Note: every value here is a machine-learned estimate of the named method's result; none was calculated or measured. Some random noise has been added.

The predicted dopant segregation energy for an extra H atom between lattice sites at an interface site in the TaGe2/Si(110) stack (remark: an idealized interface), using surrogate DFT-r2SCAN, is -1.8 eV.
For reference, the surrogate DFT-HSE06 pairing energy (neutral pair from neutral constituents, energy released on pairing) for a pair made of a vanadium-for-Ge substitution and a W-for-Si substitution in zinc-blende SiGe (#216, ordered alloy phase) is about 2.17 eV.
For the amorphous Sc0.9Hf0.1O1.55/Si(001) interface with the S-on-Si substitution (remark: an idealized interface; a learned potential made the glass), the minimum segregation energy (interface minus semiconductor interior, at the most favourable site) at the surrogate DFT-r2SCAN level of theory is about -1.3 eV.
Evaluating the binding energy (positive if they attract) (between neutral defects) for a complex of a bismuth substitutional on silicon and a vanadium substitutional on silicon in 4H-SiC with surrogate DFT-HSE06 gives about 1.1 eV.
Here the work of separation after relaxation for Ir(111) in contact with Ru-terminated caesium chloride-structured RuSi(111) across an interface containing S at a coverage of 0.86 ML (remark: not checked against measurements) is given by surrogate DFT-r2SCAN as about 1.7 J m⁻².
